Estimates only: a machine-learned model predicted what each named method would give, and no value below is a calculation or measurement. Some random noise has been added.

Method: estimated HSE06; property: trap binding energy (last interstitial only, all species neutral, positive if trapped); structure: an interstitial Al atom bound to the vacancy-dopant cluster Sn4V in Ge; value: about 3.4 eV.
In the estimated r2SCAN+rVV10 description of an overlayer of Al(111) on HfC(110) (rock salt structure) with 8.8e14 B atoms per square centimetre at the buried interface (remark: this method has passed no lab check, and failed one on pairs that react), the film-substrate work of separation (including relaxation, with the impurity remaining on the surface where it is more stable) is about 1.8 J/m².
Within the estimated r2SCAN approximation, the interfacial dopant segregation energy for a single Ta interstitial placed at the Mo3Ge-on-Ge(110) interface (remark: an idealized interface) takes the value about -3.1 eV.
What does estimated r2SCAN+rVV10 give for the film-substrate work of separation (including relaxation, with the impurity remaining on the surface where it is more stable) of an overlayer of Cr(110) on Si2N2O(110) (sinoite structure) with 2.0e14 atoms/cm² of N at the buried interface (remark: this method failed its lab check)? 2.20 J/m2.
The value we adopt for the estimated HSE06 pair stabilization energy (energy saved by combining two neutral defects into a neutral complex) of the first-neighbour pair formed by Mo at a site normally held by Hf and As at a site normally held by O in monoclinic HfO2 is 1.63 eV.
Question: For the Si_Mo substitutional defect immediately neighbouring Y at a site normally held by Mo in monolayer MoSe2, what is the pairing energy (isolated neutral defects minus neutral pair, positive if bound) in estimated HSE06? Answer: 0.8 eV.
The estimated r2SCAN functional places the dopant segregation energy (positive if the dopant prefers the semiconductor interior to every interface site) for PtSn on Si(110) with a single Ge atom replacing Si at the interface (remark: an idealized interface) at -0.3 eV.
The estimated HSE06 value of the binding energy (separated minus paired, all defects neutral) for the first-neighbour pair formed by interstitial Ag and Ta on the Ga sublattice in In0.5Ga0.5As, with In and Ga in alternate (001) planes (the real alloy is mostly random) is 0.8 eV.
The estimated r2SCAN result for the minimum segregation energy (interface minus semiconductor interior, at the most favourable site) of the Sn-on-Si substitution at the Si(111) face beneath a layer of Lu (hcp) (remark: an idealized interface) is -0.62 eV.
Going by estimated r2SCAN, the segregation energy (best interface site versus semiconductor bulk, negative values favour pile-up) for the Ti interstitial located at the Si(110)/PdSi (MnP type) boundary (remark: an idealized interface) should be about -1.4 eV.
The estimated HSE06 pair stabilization energy (energy saved by combining two neutral defects into a neutral complex) for C occupying one Ge site and the H interstitial side by side in Ge is about 1.5 eV.
This section concerns an interface between Rh2Si and Si(111) containing In at a site normally held by Si (remark: an idealized interface), whose bulk-to-interface transfer energy (dopant energy at the best interface site minus that in the semiconductor) in estimated r2SCAN is about -1.3 eV.
